These calculated values have been blurred a little, so none is exact.

Next is Va(Rh)-mediated Mn(Rh) diffusion in Rh, where approximate r2SCAN puts the activation energy of diffusion at about 4.1 eV.
For the activation energy of diffusion for Va(Ag)-mediated Zn(Ag) diffusion in Ag, the approximate r2SCAN value is about 1.49 eV.
Our approximate r2SCAN estimate of the activation energy of diffusion for Va(Ag)-mediated Re(Ag) diffusion in Ag (remark: The lowest form has the vacancy as far from the guest as the definition allows, so they may repel, and be kept together only by the definition) is about 2.11 eV.
System: Va(Co)-mediated Ru(Co) diffusion in hcp Co (P6_3/mmc, no. 194); functional: approximate r2SCAN; activation energy of diffusion: about 2.4 eV.
Entry for Ti migration by the vacancy mechanism in Ni (Fm-3m, fcc, on Ni's site, paired with a vacancy of Ni): approximate r2SCAN activation energy of diffusion = 2.4 eV.
The approximate r2SCAN activation energy of diffusion for Va(Rh)-mediated W(Rh) diffusion in Rh is about 4.13 eV.
